Machine-learning estimates, not calculations

Within estimated HSE06, K occupying one Si site and an interstitial Fe atom side by side in 3C-SiC (remark: shallow levels aren't counted) is found to have a -1/-2 level below the conduction band minimum of 0.28 eV.

Ti at a site normally held by Mo next to a single Ta atom replacing Mo in 2H-MoS2 was studied in ML-HSE06 (remark: shallow levels aren't counted), where its -2/-3 thermodynamic level (from VBM) equals 1.14 eV.

Within estimated HSE06, a complex of carbon at an oxygen site and a Li_i interstitial in HfZrO4 (space group Pc) (an ordered alloy) is found to have a complex binding energy for total charge +3 of -0.05 eV.

Nb on Ga's site next to Nb on Ga's site in wurtzite GaN (space group P63mc) was studied in surrogate HSE06, where its binding energy of the neutral pair equals 0.76 eV.